These calculated values have been blurred a little, so none is exact

Within approximate HSE06 hybrid DFT, a defect pair of iron incorporated on the gallium sublattice and arsenic incorporated on the nitrogen sublattice in wurtzite gallium mononitride [P63mc] is found to have a binding energy (positive if they attract) (As_N(+1) + Fe_Ga(0) + h⁺ → As_N–Fe_Ga(+2)) of 0.92 eV. A defect pair of an oxygen-site vacancy and carbon incorporated on the oxygen sublattice in ordered Hf0.5Zr0.5O2 [Pc] (ordered alloy phase) was studied in approximate HSE06 hybrid DFT, where its transition level below conduction band (+3/+2) equals 2.73 eV. Within approximate HSE06 hybrid DFT, a defect pair of tin at a substitutional site and magnesium at a substitutional site in diamond (carbon) is found to have a binding energy (positive if they attract) (between neutral defects) of 5.23 eV. A defect pair of an oxygen-site vacancy and nitrogen incorporated on the oxygen sublattice in monoclinic hafnium(IV) oxide [P21/c] was studied in approximate HSE06 hybrid DFT (remark: the host may rearrange around N_O–v_O(+7); N_O–v_O(+7) may not be converged; the host may rearrange around N_O(+6); N_O(+6) may not be converged), where its binding energy (positive if they attract) (Fermi level at the host's own trapped hole's level) equals -1.09 eV. Within approximate HSE06 hybrid DFT, a defect pair of silicon incorporated on the gallium sublattice and iron incorporated on the gallium sublattice in monoclinic gallium sesquioxide is found to have a binding energy (positive if they attract) (between neutral defects) of 0.47 eV. Within approximate HSE06 hybrid DFT, carbon incorporated on the oxygen sublattice in cassiterite (tin(IV) oxide) is found to have a transition level below conduction band (+2/-1) of 0.39 eV. Hf on In's site next to interstitial O in InGaZnO4 [P2/m] (an ordered alloy) was studied in approximate HSE06 hybrid DFT, where its binding energy (positive if they attract) (Hf_In(+1) + O_i(0) → Hf_In–O_i(+1)) equals 0.56 eV. A defect pair of the nitrogen interstitial and silicon on the carbon site in 4H-carborundum [P63mc] was studied in approximate HSE06 hybrid DFT (remark: Si_C–N_i(+3) can rearrange into a lower defect; Si_C–N_i can rearrange into a lower defect), where its transition level above valence band (+3/+1) equals 0.78 eV. Palladium hopping between interstitial positions in corundum aluminum(III) oxide (+2 charge state, unpaired electrons: 2) was studied in approximate r2SCAN meta-GGA (remark: If the spin changes on the way, to 0 unpaired electrons, the barrier in r2SCAN could be as low as 2.42 eV; If the spin changes on the way, to 0 unpaired electrons, the barrier in HSE06 could be as low as 2.41 eV), where its migration barrier (in all three dimensions) equals 2.93 eV. A defect pair of phosphorus incorporated on the silicon sublattice and lanthanum incorporated on the hafnium sublattice in hafnium(IV) silicate [I41/amd] was studied in approximate HSE06 hybrid DFT, where its binding energy (positive if they attract) (between neutral defects) equals 6.16 eV. Within approximate HSE06 hybrid DFT, a defect pair of oxygen incorporated on the arsenic sublattice and oxygen incorporated on the arsenic sublattice in zinc blende aluminium arsenide (remark: the host may rearrange around O_As–O_As(0)) is found to have a transition level above valence band (+2/0) of 0.84 eV. Within approximate HSE06 hybrid DFT, a defect pair of the oxygen interstitial and the hydrogen interstitial in c-elemental silicon is found to have a binding energy (positive if they attract) (H_i(+1) + O_i(0) → H_i–O_i(+1)) of 0.09 eV. Within approximate HSE06 hybrid DFT, tungsten incorporated on the zirconium sublattice in monoclinic zirconium(IV) oxide is found to have a transition level above valence band (+1/0) of 3.13 eV. Within approximate HSE06 hybrid DFT, a defect pair of carbon incorporated on the oxygen sublattice and aluminum incorporated on the silicon sublattice in α-quartz silicon(IV) oxide [P3221] is found to have a binding energy (positive if they attract) (Al_Si(-1) + C_O(+2) → Al_Si–C_O(+1)) of 3.17 eV. Within approximate HSE06 hybrid DFT, a defect pair of zirconium incorporated on the aluminum sublattice and boron incorporated on the aluminum sublattice in wurtzite aluminium nitride is found to have a binding energy (positive if they attract) (B_Al(+1) + Zr_Al(+1) → B_Al–Zr_Al(+2)) of -0.29 eV. Within approximate r2SCAN meta-GGA, nickel hopping between interstitial positions in wurtzite beryllium monoxide (+2 charge state, unpaired electrons: 2) is found to have a migration barrier (within the (0 0 1) plane) of 1.49 eV. A defect pair of a gallium-site vacancy and beryllium incorporated on the gallium sublattice in cubic gallium monoarsenide was studied in approximate HSE06 hybrid DFT (remark: Be_Ga–v_Ga can rearrange into a lower defect), where its transition level above valence band (-2/-3) equals 0.31 eV. A defect pair of tin incorporated on the indium sublattice and fluorine incorporated on the oxygen sublattice in bixbyite diindium trioxide [Ia-3] was studied in approximate HSE06 hybrid DFT, where its binding energy (positive if they attract) (Fermi level at the host's own trapped hole's level) equals -0.68 eV. A defect pair of scandium incorporated on the magnesium sublattice and fluorine incorporated on the oxygen sublattice in periclase (magnesium monoxide) was studied in approximate HSE06 hybrid DFT (remark: at or just beyond a band edge in HSE06), where its transition level above valence band (0/-1) equals 6.84 eV. Within approximate r2SCAN meta-GGA, N migration by the vacancy mechanism in TiO2 [P42/mnm] (rutile, on O's site, paired with a vacancy of O, charge +1) (remark: The test that the top is a first-order saddle didn't settle) is found to have a migration barrier (in all three dimensions) of 1.13 eV. Platinum hopping between interstitial positions in ordered zinc blende Si0.5Ge0.5 (neutral) was studied in approximate HSE06 hybrid DFT, where its migration barrier (in all three dimensions) equals 0.52 eV. Within approximate HSE06 hybrid DFT, As migration by the interstitial mechanism in ZnO [P63mc] (wurtzite, charge +3) (remark: In r2SCAN a form with the displaced host atom further from the guest, or the host further rearranged, lies up to 0.4 eV below the lowest compact form) is found to have a migration barrier (within the (0 0 1) plane) of 0.66 eV. Within approximate r2SCAN meta-GGA, As migration by the interstitial mechanism in BN [P63/mmc] (hexagonal, charge -1) is found to have a migration barrier (within the (0 0 1) plane) of 0.17 eV. Within approximate r2SCAN meta-GGA, Si migration by the vacancy mechanism in Ir [Fm-3m] (fcc, on Ir's site, paired with a vacancy of Ir) is found to have a migration barrier (in all three dimensions) of 1.7 eV. A molybdenum divacancy in 2H-moly disulfide [P63/mmc] was studied in approximate HSE06 hybrid DFT (remark: v_Mo–v_Mo(-3) may not be converged; v_Mo–v_Mo can rearrange into a lower defect), where its binding energy (positive if they attract) (v_Mo(-2) + v_Mo(-1) → v_Mo–v_Mo(-3)) equals 1.75 eV. A defect pair of tin incorporated on the indium sublattice and selenium incorporated on the phosphorus sublattice in zinc blende indium monophosphide [F-43m] was studied in approximate HSE06 hybrid DFT, where its transition level above valence band (+1/0) equals 1.3 eV. Na migration by the interstitial mechanism in ZnTe [F-43m] (zinc-blende, charge +1) was studied in approximate HSE06 hybrid DFT, where its migration barrier (in all three dimensions) equals 1.39 eV. A defect pair of phosphorus incorporated on the silicon sublattice and nitrogen incorporated on the oxygen sublattice in zirconium(IV) silicate [I41/amd] was studied in approximate HSE06 hybrid DFT, where its transition level above valence band (0/-2) equals 5.94 eV. Within approximate r2SCAN meta-GGA, platinum hopping between interstitial positions in fluorite-type calcium difluoride (+2 charge state) is found to have a migration barrier (in all three dimensions) of 1.9 eV. Palladium hopping between interstitial positions in cuprite red copper oxide (neutral) was studied in approximate HSE06 hybrid DFT, where its migration barrier (in all three dimensions) equals 0.4 eV.